Surrogate-model predictions

Calculations on P63/mcm Hf5Si3(10-10) on P63/mmc Mg(0001) with ML-predicted r2SCAN+rVV10 yield an ideal work of separation of 2.41 J m-2.
Calculations on the TiO2(100) [P4_2/mnm]/cubic AgBr(100) interface with ML-predicted r2SCAN+rVV10 yield an ideal work of separation of 0.34 J m-2.